However they are worded, all statements below give machine-learned estimates of the named method's results, not calculations or measurements. Some random noise has been added.

With the ML-predicted r2SCAN functional, the work of separation (relaxed separated slabs minus the joined interface, per unit area, with the impurity on its preferred side) for Sn(100) on PtSi(111) (MnP structure) with H at a dose of 2.3e14 cm^-2 where the two meet (remark: not checked against measurements) works out to 1.08 J/m².
Next is Bi(0001)/Ta2Si(101) (CuAl2 structure) with 4.9e14 P atoms per square centimetre between film and substrate (remark: not checked against measurements), where ML-predicted r2SCAN puts the relaxed adhesion energy (work per area to split the interface, minimized over which surface keeps the impurity) at about 0.46 J/m2.
Density functional theory with ML-predicted r2SCAN puts the separation energy per unit area (after relaxation, impurity kept on the side that minimizes the energy) for the TiN(001)/polar orthorhombic hafnia-type ZrO2(210) boundary decorated with 4.3 C atoms per square nanometre (remark: not checked against measurements) at 0.8 J/m².
The relaxed work of separation (impurity left on the energetically preferred surface) obtained with ML-predicted r2SCAN+rVV10 for Ta(110) in contact with YOF(0001) (rhombohedral oxyfluoride structure) across an interface containing 8.1e14 atoms/cm² of S (remark: this method failed a lab check: a work of adhesion's change between two substrates) is 0.49 J/m².
In ML-predicted r2SCAN+rVV10, the relaxed interfacial work of separation associated with the Ir(111)-on-quartz-type GeO2(0001) interface carrying B at an areal density of 3.6 nm^-2 (remark: this method failed a lab check: a work of adhesion's change between two substrates) is 0.4 J/m².
At the ML-predicted r2SCAN level, the work of separation (relaxed, with the impurity staying on whichever surface gives the lower energy) for orthorhombic perovskite-type YAlO3(010) coated with W(110), with 2.7e14 N atoms per square centimetre at the boundary (remark: not checked against measurements) is 2.0 J/m².
When Au(111) on Re-ended rhenium diboride-type ReB2(0001) with 11.8 atoms of N per square nanometre where the two meet (remark: not checked against measurements) is treated with ML-predicted r2SCAN, the relaxed work of adhesion is 1.4 J/m².
This section concerns rock salt-type NaCl(110) coated with Mo(110), with 9.1 C atoms per square nanometre at the boundary (remark: not checked against measurements), whose work of adhesion (energy per area to part the interface into relaxed surfaces, leaving the impurity where the energy is lower) in ML-predicted r2SCAN is about 0.3 J/m².
The entry for the Sn(100)/rock salt-type TaN(001) boundary decorated with 12.5 atoms of Mn per square nanometre (remark: not checked against measurements) records the ML-predicted r2SCAN relaxed film-substrate work of separation as 3.7 J/m2.
System: Pd(001) in contact with Li3PO4(010) (lithiophosphate structure) across an interface containing 13.7 S atoms per square nanometre (remark: this method failed a lab check: a work of adhesion's change between two substrates); functional: ML-predicted r2SCAN+rVV10; separation energy per unit area (after relaxation, impurity kept on the side that minimizes the energy): 0.4 J/m2.
If ML-predicted r2SCAN+rVV10 is used for an interface holding a sheet density of 9.6e14 Si atoms per cm² between In(101) and Al-ended γ-LiAlO2-type LiAlO2(101) (remark: this method failed a lab check: a work of adhesion's change between two substrates), the resulting work of separation after relaxation is about 1.28 J/m2.
Within the ML-predicted r2SCAN approximation, the work of separation (relaxed separated slabs minus the joined interface, per unit area, with the impurity on its preferred side) for TiN(001) on N-ended tungsten carbide-type TaN(10-12) with 1/3 ML of B trapped beneath the film (remark: not checked against measurements) takes the value about 1.0 J/m2.
ML-predicted r2SCAN+rVV10 puts the relaxed work of separation for Ca(111) in contact with ScB2(10-11) (aluminium diboride structure) across an interface containing Ti at 4.0 atoms per nm² (remark: this method has passed no lab check, and failed one on pairs that react) at 1.6 J/m².
Based on ML-predicted r2SCAN+rVV10, the work of separation (relaxed, with the impurity staying on whichever surface gives the lower energy) for the Nb(110)/wurtzite-type GaN(10-10) stack with O at 0.83 monolayer coverage between the layers (remark: this method failed its lab check) is estimated at 1.09 J/m².
The ML-predicted r2SCAN result for the relaxed work of adhesion of Au(001) deposited over a sheet density of 5.7e14 Cl atoms per cm² on CrB-type VB(111) (remark: not checked against measurements) is 0.3 J/m2.
